Estimated by a model fitted to DFT

We ran ML-predicted r2SCAN+rVV10 on Ti2GaN(10-10) with a NbP(101) overlayer and found that its work of separation is 2.28 J/m2.
We ran ML-predicted r2SCAN+rVV10 on Pd4Se(100) with a SrGa4(101) overlayer and found that its work of separation is 3.48 J/m2.
When F-43m CuI(110) on P21/m ZrSe3(001) is calculated with ML-predicted r2SCAN+rVV10, the work of separation is 0.21 J/m2.
When P63/mmc MnSb(10-11) on Pbcn Mo2C(101) is calculated with ML-predicted r2SCAN+rVV10, the work of separation is 3.26 J/m2.